HfAuSi4 (Cmmm) | ML-r²SCAN | reflectance at a wavelength of 450 nm 55.6 %
Ni$_2$Sr (P$\bar{3}$m1) | ML-r²SCAN | reflectance at a wavelength of 450 nm 48.7 %
Y$_2$ScZrBi$_4$ (P2/m) | ML-r2SCAN+rVV10 | reflectance at a wavelength of 450 nm 44.0 %
Co$_{12}$LiSn$_3$ (P4/mmm) | ML-r²SCAN | reflectance at a wavelength of 450 nm 53.0 %
Zn$_6$Ga$_9$Cu$_{20}$Ir$_5$ (P$\bar{1}$) | ML-r²SCAN | reflectance at a wavelength of 450 nm 54.3 %
La5In4Ge (P4/mmm) | ML-r²SCAN | reflectance at a wavelength of 450 nm 58.1 %
Rh$_2$AgZn$_3$ (Cmmm) | ML-r²SCAN | reflectance at a wavelength of 450 nm 50.9 %
Sc$_6$Fe$_6$Co$_8$Ag$_6$Ge$_{11}$ (P4/mmm) | ML-r²SCAN | reflectance at a wavelength of 450 nm 47.5 %
Pd$_2$Zr$_3$Rh$_2$ (C2/m) | ML-r²SCAN | reflectance at a wavelength of 450 nm 47.8 %
Sr$_2$Pd$_3$Sn$_6$ (Fd$\bar{3}$m) | ML-r²SCAN | reflectance at a wavelength of 450 nm 55.6 %
Ru$_3$Te$_2$ (Cmcm) | ML-r²SCAN | reflectance at a wavelength of 450 nm 54.6 %
HgAsSe (C2/m) | ML-r2SCAN+rVV10 | reflectance at a wavelength of 450 nm 43.2 %
Tl$_6$IrIn$_2$ (P$\bar{6}$2m) | ML-r²SCAN | reflectance at a wavelength of 450 nm 65.6 %
Hf$_3$YZn$_8$ (R3m) | ML-r²SCAN | reflectance at a wavelength of 450 nm 46.2 %
TiTaGe6 (P4/mmm) | ML-r²SCAN | reflectance at a wavelength of 450 nm 59.5 %
Mg4AlIn4 (I4/mmm) | ML-r²SCAN | reflectance at a wavelength of 450 nm 88.5 %
Ti$_3$Pt$_2$Zn$_3$ (P$\bar{6}$2m) | ML-r²SCAN | reflectance at a wavelength of 450 nm 51.6 %
CrRuP (P$\bar{6}$2m) | ML-r²SCAN | reflectance at a wavelength of 450 nm 50.4 %
Li2RhIrSn2 (Pmc21) | ML-r²SCAN | reflectance at a wavelength of 450 nm 41.7 %
ScRuGa$_2$ (Fm$\bar{3}$m) | ML-r²SCAN | reflectance at a wavelength of 450 nm 45.5 %
Ta$_2$Ir$_2$In (Immm) | ML-r²SCAN | reflectance at a wavelength of 450 nm 48.4 %
Ta$_4$Ru$_5$Ga (P4/mmm) | ML-r²SCAN | reflectance at a wavelength of 450 nm 54.4 %
PuSe$_2$ (P$\bar{3}$m1) | ML-r2SCAN+rVV10 | reflectance at a wavelength of 450 nm 23.6 %
W$_3$P$_4$ (I4/mmm) | ML-r²SCAN | reflectance at a wavelength of 450 nm 46.1 %
YAlSb (F$\bar{4}$3m) | ML-r2SCAN+rVV10 | reflectance at a wavelength of 450 nm 46.1 %
Cd$_2$NiIn$_2$Ca$_4$ (I4/mmm) | ML-r²SCAN | reflectance at a wavelength of 450 nm 55.4 %
Hf$_2$RuPt (Cmcm) | ML-r²SCAN | reflectance at a wavelength of 450 nm 46.6 %
LaIr$_2$P$_2$ (Fddd) | ML-r²SCAN | reflectance at a wavelength of 450 nm 42.3 %
Ca$_6$PdCu (R$\bar{3}$m) | ML-r²SCAN | reflectance at a wavelength of 450 nm 55.3 %
Sc$_8$CdGa$_5$ (I$\bar{4}$) | ML-r²SCAN | reflectance at a wavelength of 450 nm 45.5 %
Hf$_2$AuC (I4$_1$/amd) | ML-r²SCAN | reflectance at a wavelength of 450 nm 39.6 %
LaHf$_7$Ti$_7$SnAs$_{16}$ (P$\bar{3}$m1) | ML-r²SCAN | reflectance at a wavelength of 450 nm 42.7 %